Estimates, from a fitted model

For each compound: ML-estimated band gap [eV]; ML-estimated α_L [×10⁻⁶ K⁻¹]; ML-estimated high-frequency dielectric constant; ML-estimated formation enthalpy [eV/atom]
Rb6Ti3Zn2F22 5.26 18.1 2.20 -3.30
Ba2Y0.06MgSc1.94O6 5.17 10.7 3.86 -3.48
KSiSe2 2.66 24.5 4.48 -1.01
As0.1P0.9 0.39 10.0 10.5 -0.04
MgH5C3SeO6 4.35 21.2 2.91 -1.10
BiOBr0.2I0.8 1.72 21.8 7.3 -1.02
BaGeRb2S4 3.70 23.7 4.00 -1.49
BaAg2SnTe4 0.88 17.1 9.2 -0.64
Cu0.1Ag0.9InS2 1.82 5.8 6.1 -0.53
Mn0.7Co0.3O (Fm-3m) 3.18 11.9 5.1 -1.81
BaCl2Se4 2.11 25.7 5.3 -1.06
Na3ScS3 2.87 22.3 4.16 -1.65
Ge0.3OsP3.7 0.73 6.4 14.7 -0.49
Ge0.1Zn0.9O0.91S0.09 3.07 5.7 3.83 -1.73
GeSe0.7S0.3 1.30 14.1 12.9 -0.30
ZnFeS2 1.76 9.1 6.5 -0.78
Ba5Nb4Te0.45O14.55 3.18 11.6 4.77 -3.15
Na3AlTe2.95Se0.05 2.59 26.4 4.73 -0.97
Mn0.95Fe0.05Br2 4.60 22.6 3.78 -1.20
AgHg2AlSe4 0.97 4.8 7.9 -0.47
In2STe 0.92 16.3 11.8 -0.50
TlErTe2 0.98 16.5 9.3 -1.12
Tl0.8Cs1.2PdI6 (Fm-3m) 1.04 38.3 6.3 -0.69
In0.99Cu1.01Se2.8 0.98 10.4 9.4 -0.43